# Values estimated by a neural network for real and hypothetical materials (not first-principles results)

Calculations on ScAlN2 (space group C2/c) with ML-HSE06 hybrid DFT (remark: without LO-TO splitting) yield a highest zone-center phonon of 744 cm-1.
Calculations on β-In0.25Ga1.75O3/β-Al0.25In0.25Ga1.5O3, (010) orientation, at the in-plane lattice constant of β-Al0.25Ga1.75O3 with an ML model of a dielectric-dependent hybrid+SOC (remark: this method failed a lab check) yield an electron barrier from the first layer into the second of 0.23 eV.
With ML-r2SCAN+U, we obtain for Sr3Cr2Ni3Se3O24 (space group P312) a static dielectric constant of 11.7.
Calculations on HfS3(001) deposited on IrF3(10-14) with ML-r2SCAN+rVV10 (remark: this method failed a lab check) yield a work of separation of 1.07 J/m².
With ML-r2SCAN meta-GGA, we obtain for Sr8Np9Mo4S7 (space group C2) a shear modulus of 28.7 GPa.
With ML-r2SCAN meta-GGA, we obtain for MgNi2Rh3 (space group P4/mmm) a plasma frequency of 5.44 eV.
With ML-HSE06 hybrid DFT, we obtain for Au on Ca's site in Ca3Al2Sn3O12 (space group Ia-3d) (remark: further charges may be stable) a transition level above valence band (0/-1) of 2.79 eV.
Calculations on a Pd-site vacancy (V(Pd)) in Ta2Pd3S8 (space group Pbam) with ML-r2SCAN with HSE06 band edges (remark: further charges may be stable) yield a transition level above valence band (0/-1) of 0.78 eV.
With ML-HSE06 hybrid DFT, we obtain for amorphous Sb4Ga11Se54Te31 (remark: a learned potential made the glass) an estimated gap without tail states of 1.42 eV.
Calculations on Ge8Lu6O27F (space group P1) with ML-HSE06 hybrid DFT yield an estimated band gap of 2.27 eV.
With ML-r2SCAN meta-GGA, we obtain for SiYAlOx glass (Si:Y:Al = 85:9:6) (remark: a learned potential made the glass) a static dielectric constant of 4.83.
With ML-r2SCAN meta-GGA, we obtain for VFeSnGa (space group F-43m) a shear modulus of 30.6 GPa.
With ML-HSE06 hybrid DFT, we obtain for As incorporated on the O sublattice (As(O)) in ZrO2 (space group P21/c) (remark: further charges may be stable) a transition level above valence band (0/-1) of 3.26 eV.
Calculations on a crystalline NbTiC2 electrode on amorphous HfSiO4, interfacial oxygen 7 nm⁻² with ML-r2SCAN meta-GGA (remark: a learned potential made the glass) yield a unrelaxed work of separation of 1.52 J/m².
With ML-r2SCAN meta-GGA, we obtain for Rb3MnH5 (space group I4/mcm) a shear modulus of 10.0 GPa.
With ML-r2SCAN meta-GGA, we obtain for La5Ge19P12 (space group P-62m) a shear modulus of 40.0 GPa.